ML estimates (not first-principles results):

| formula | symmetry | method | predicted absorption threshold measured from the band-gap energy [eV] |
|---|---|---|---|
| cubic Sr₄GeP₄ | P4̄3n, cubic | ML-r²SCAN shifted to the HSE06 gap | 0.20 |
| orthorhombic MoTl₂Pu₃O₁₂ | Pbcm, orthorhombic | ML-r²SCAN shifted to the HSE06 gap | 0.15 |
| triclinic In₂MnSeS₃ | P1, triclinic | ML-r²SCAN+rVV10 shifted to the HSE06 gap | 0.09 |
| K3YBi2S6 | C2/m | ML-r²SCAN shifted to the HSE06 gap+SOC | 0.25 |